Task: estimate the ML-hybrid DFT (HSE06) result for monoclinic CaHfMg3Se2O10 (space group P2).
Answer: ion-clamped dielectric constant 3.3

Q: What does ML-r2SCAN+U and HSE06 give for trigonal CsFe(SeO4)2 (space group P-3)?
A: The ion-clamped dielectric constant is 2.9.

Q: What does ML-r2SCAN+U and HSE06 give for monoclinic Zn2CoTa2O8 (space group C2/c)?
A: The ion-clamped dielectric constant is 4.3.

Task: estimate the ML-hybrid DFT (HSE06) result for orthorhombic BaIn2Te2Se2 (space group Cccm).
Answer: ion-clamped dielectric constant 6.3

Q: What does ML-DFT (r2SCAN) give for trigonal BaMg2Sb2 (space group P-3m1)?
A: The ion-clamped dielectric constant is 9.

Task: estimate the ML-HSE06, on the structure from r2SCAN+rVV10 result for rhombohedral BiCuSi2Se6 (space group R-3).
Answer: electronic contribution to the relative permittivity at the HSE06 level 7.7

Task: estimate the ML-hybrid DFT (HSE06) result for orthorhombic Na2SiAs2 (space group Ibam).
Answer: ion-clamped dielectric constant 6.8

Q: What does ML-DFT (r2SCAN) give for rhombohedral Ca3GeTe4 (space group R3m)?
A: The ε∞ (r2SCAN) is 10.

Q: What does ML-r2SCAN and r2SCAN+rVV10 give for tetragonal Si3As4 (space group I-42m)?
A: The ion-clamped dielectric constant is 13.

Q: What does ML-DFT (r2SCAN) give for Rb2Ba2Zr3Sb6Pt3 (space group C2/m)?
A: The ion-clamped dielectric constant is 12.

Task: estimate the ML-hybrid DFT (HSE06) result for triclinic C17H15IO2S (space group P-1).
Answer: ion-clamped dielectric constant 3.1

Q: What does ML-DFT (r2SCAN) give for monoclinic magnesium tungstate (MgWO4) (space group P2_1/c)?
A: The ε∞ (r2SCAN) is 5.0.

Q: What does ML-hybrid DFT (HSE06) give for monoclinic KCa3Mg15NbTe20 (space group P2_1/c)?
A: The ion-clamped dielectric constant is 5.7.

Task: estimate the ML-DFT (r2SCAN) result for monoclinic MgPt3O6 (space group C2/m).
Answer: ion-clamped dielectric constant 8

Q: What does ML-DFT (r2SCAN) give for monoclinic ordered Cd0.5Zn0.5As2 (space group P2_1/c)?
A: The ion-clamped dielectric constant is 12.

Q: What does ML-DFT (r2SCAN) give for In2Ge3Se6 (space group Pmmn)?
A: The ion-clamped dielectric constant is 12.